Surrogate-model predictions

compound, symmetry, system, functional, result
wurtzite ZnO, -, Y-Ga pair (Y_Zn–Ga_Zn), ML-estimated HSE06, "pair binding energy (neutral pair from neutral constituents, > 0 is attractive) -0.43 eV"
wurtzite GaN, P63mc, Sc on Ga's site next to Si on N's site, ML-estimated HSE06, "pair binding energy (Sc_Ga^{0} + Si_N^{3+} -> (Sc_Ga–Si_N)^{3+}, > 0 is attractive) 0.64 eV"
ZB GaAs, -, Cu-Sn pair (Cu_i–Sn_Ga), ML-predicted HSE06, "pair binding energy (Sn_Ga^{+} + Cu_i^{+} -> (Sn_Ga–Cu_i)^{2+}, > 0 is attractive) -0.27 eV"
h-BN, -, N-Li pair (N_B–Li_B), surrogate HSE06, "pair binding energy (neutral pair from neutral constituents, > 0 is attractive) 3.37 eV"
zinc-blende ZnS, F-43m, Mo on Zn's site next to interstitial Cr, estimated HSE06, "pair binding energy (Mo_Zn^{2+} + Cr_i^{2+} -> (Mo_Zn–Cr_i)^{4+}, > 0 is attractive) -1.6 eV"
monoclinic Ga2O3, -, Mn-Mg pair (Mn_i–Mg_Ga), surrogate HSE06, "pair binding energy (neutral pair from neutral constituents, > 0 is attractive) 3.45 eV"
monoclinic HfO2, "P21/c, No. 14", Na-Fe pair (Na_i–Fe_i), ML-HSE06, "pair binding energy (neutral pair from neutral constituents, > 0 is attractive) 0.55 eV"
w-AlN, -, Te-Be pair (Te_N–Be_Al), ML-estimated HSE06, "pair binding energy (Be_Al^{0} + Te_N^{+} -> (Be_Al–Te_N)^{+}, > 0 is attractive) 2.16 eV"